At the ML-r²SCAN with HSE06 band edges level, an Al dopant on a Ti site (AlTi) in Pb5ZrTi4O15 (Cmm2, No. 35) (remark: further charges may be stable) shows an acceptor ionization energy (0/-1) of 0.18 eV.

According to ML-HSE06, Ge on As's site in KAsF6 (R-3m) (remark: further charges may be stable) has an acceptor ionization energy (0/-1) of 2.14 eV.

At the ML-r²SCAN+rVV10 with HSE06 band edges level, an As self-interstitial (As_{i}) in SrCd2As2 (P-3m1, No. 164) (remark: further charges may be stable) shows an acceptor ionization energy (0/-1) of 0.69 eV.

According to ML-HSE06, N on Se's site in Nb2Se9 (P-1) (remark: further charges may be stable) has an acceptor ionization energy (0/-1) of 1.00 eV.

At the ML-HSE06 level, a Ho dopant on an Au site (HoAu) in Au2(SeO3)2(SeO4) (Cmc2_1, No. 36) (remark: further charges may be stable; 4f levels left out) shows an acceptor ionization energy (0/-1) of 2.50 eV.

At the ML-r²SCAN with HSE06 band edges level, an As dopant on a P site (AsP) in FeP4 (P2_1/c, No. 14) (remark: further charges may be stable) shows an acceptor ionization energy (0/-1) of 1.88 eV.

At the ML-HSE06 level, a Hf dopant on a Np site (HfNp) in MnNpO4(OH)2 (P-1, No. 2) (remark: further charges may be stable) shows an acceptor ionization energy (0/-1) of 0.78 eV.

According to ML-HSE06, a F self-interstitial (F_{i}) in IrF3 (R-3c, No. 167) (remark: further charges may be stable) has an acceptor ionization energy (0/-1) of 1.54 eV.

According to ML-r²SCAN with HSE06 band edges, a Ga dopant on a Ge site (GaGe) in Be2GeSiAs4 (I-4, No. 82) (remark: further charges may be stable) has an acceptor ionization energy (0/-1) of 0.02 eV.

At the ML-r²SCAN with HSE06 band edges level, a Ba-on-Bi antisite (BaBi) in Ba2Ge2Bi (P2_1/c, No. 14) (remark: further charges may be stable) shows an acceptor ionization energy (0/-1) of 0.24 eV.

According to ML-HSE06, N on O's site in CaTa2O6 (C2/m) (remark: further charges may be stable) has an acceptor ionization energy (0/-1) of 2.19 eV.

At the ML-HSE06 level, a Ge dopant on a B site (GeB) in InBO3 (R-3c, No. 167) (remark: further charges may be stable) shows an acceptor ionization energy (0/-1) of 4.20 eV.

At the ML-r²SCAN with HSE06 band edges level, a Li dopant on a Zn site (LiZn) in MgZn3Se4 (P-43m, No. 215) (remark: further charges may be stable) shows an acceptor ionization energy (0/-1) of 0.32 eV.

According to ML-HSE06, a N dopant on a S site (NS) in Ba2P2S6 (P2_1/c, No. 14) (remark: further charges may be stable) has an acceptor ionization energy (0/-1) of 1.30 eV.

According to ML-r²SCAN with HSE06 band edges, a C dopant on a S site (CS) in CaGa2S4 (Fddd, No. 70) (remark: further charges may be stable) has an acceptor ionization energy (0/-1) of 1.66 eV.

At the ML-DD-RSH-CAM level, a Fe dopant on a Ca site (FeCa) in CaAlO(BO3) (Ccc2, No. 37) (remark: further charges may be stable) shows an acceptor ionization energy (0/-1) of 7.86 eV.

According to ML-r²SCAN with HSE06 band edges, a Gd dopant on a Be site (GdBe) in MgBe3Te4 (I-42m, No. 121) (remark: further charges may be stable; 4f levels left out) has an acceptor ionization energy (0/-1) of 2.53 eV.

At the ML-r²SCAN+rVV10 with HSE06 band edges level, a N dopant on an O site (NO) in WO2Cl2 (Pmc2_1, No. 26) (remark: further charges may be stable) shows an acceptor ionization energy (0/-1) of 1.64 eV.

At the ML-DD-RSH-CAM level, an O dopant on a Te site (OTe) in CuCdAlTe3 (Cm, No. 8) (remark: further charges may be stable) shows an acceptor ionization energy (0/-1) of 1.32 eV.

According to ML-DD-RSH-CAM, S on Pt's site in PtSn3S8 (R-3m) (remark: further charges may be stable) has an acceptor ionization energy (0/-1) of 1.99 eV.

At the ML-r²SCAN with HSE06 band edges level, a C dopant on an As site (CAs) in TaRuAs (F-43m, No. 216) (remark: further charges may be stable) shows an acceptor ionization energy (0/-1) of 0.42 eV.

According to ML-r²SCAN with HSE06 band edges, a Li dopant on a Mg site (LiMg) in MgSn2O5 (Cmcm, No. 63) (remark: further charges may be stable) has an acceptor ionization energy (0/-1) of 1.56 eV.

According to ML-r²SCAN with HSE06 band edges, a C dopant on a P site (CP) in Cu4SnP10 (R3m, No. 160) (remark: further charges may be stable) has an acceptor ionization energy (0/-1) of 0.05 eV.

According to ML-HSE06, a N dopant on an O site (NO) in CuNb3O8 (P2_1/c, No. 14) (remark: further charges may be stable) has an acceptor ionization energy (0/-1) of 0.12 eV.

At the ML-r²SCAN with HSE06 band edges level, a Mg dopant on an Y site (MgY) in Y2O3 (C2/m, No. 12) (remark: further charges may be stable) shows an acceptor ionization energy (0/-1) of 0.97 eV.

At the ML-r²SCAN with HSE06 band edges level, an O vacancy (VO) in LuTaO4 (C2/c, No. 15) (remark: further charges may be stable) shows an acceptor ionization energy (0/-1) of 5.11 eV.

At the ML-HSE06 level, a Br dopant on a S site (BrS) in GeTeS (P2_1/c, No. 14) (remark: further charges may be stable) shows an acceptor ionization energy (0/-1) of 1.11 eV.

At the ML-r²SCAN with HSE06 band edges level, an O self-interstitial (O_{i}) in In2IrO5 (C2/c, No. 15) (remark: further charges may be stable) shows an acceptor ionization energy (0/-1) of 1.23 eV.

At the ML-DD-RSH-CAM level, a S vacancy (VS) in MgBeS2 (P-4m2, No. 115) (remark: further charges may be stable) shows an acceptor ionization energy (0/-1) of 4.67 eV.

At the ML-HSE06 level, a Zn-on-Ge antisite (ZnGe) in ZnGeO3 (C2/c, No. 15) (remark: further charges may be stable) shows an acceptor ionization energy (0/-1) of 1.21 eV.

At the ML-DD-RSH-CAM level, an Ag-on-Cd antisite (AgCd) in AgCd2FeSe4 (I-42m, No. 121) (remark: further charges may be stable) shows an acceptor ionization energy (0/-1) of 0.60 eV.

At the ML-r²SCAN with HSE06 band edges level, Tb on Si's site in Na2Si2H (C2/c) (remark: further charges may be stable; 4f levels left out) shows an acceptor ionization energy (0/-1) of 0.84 eV.